TaSe3(001)/ZnSb2O6(101) stack by ML-r²SCAN+rVV10 with HSE06 band edges (remark: this method failed a lab check) -> n-type SBH 0.0 eV
Ca3Ta2O8 (Cm) by ML-r²SCAN -> directionally averaged lattice thermal conductivity κl at 300 K for a monoisotopic composition (Peierls–Boltzmann equation, r2SCAN) 2.9 W/m-K
junction between BaTiO3 and LaLu0.75Al0.25O3, strained to PbHf0.5Ti0.5O3 (001) by an ML model of a dielectric-dependent hybrid + SOC (remark: this method failed a lab check) -> valence band offset Ev(BaTiO3) − Ev(LaAl0.25Lu0.75O3) -0.2 eV
CaZn3(CO3)4 (R32), Ca and Zn on each other's sites, charge: 0 by ML-r²SCAN -> energy cost of swapping two nearby atoms 1.3 eV